# Output of a DFT surrogate for real and hypothetical materials (not simulated directly)

Zn2SbN3 (Imm2); ML-r²SCAN; average electron effective mass 0.102 mₑ
La3Nb3P6WN2 (#8), neutral P vacancy (V_P), μ_P at the P-rich limit; ML-r²SCAN; ΔEf 2.55 eV
yttrium titanium oxide Y2TiO5 (#62), Nb on the Ti site (Nb_Ti); ML-HSE (remark: further charges may be stable); (-/0) level relative to the valence band maximum 4.96 eV
P63/mmc GaSe(0001)/I41/amd GdVO4(100) interface; ML-r²SCAN+rVV10 with HSE06 band edges (remark: 4f levels left out); valence band offset ΔEv (positive if lower in GdVO4) 3.01 eV